According to ML-r²SCAN, the (101) surface of Fe2O3Al [P4/mmm] has a surface energy of 1.1 J/m2.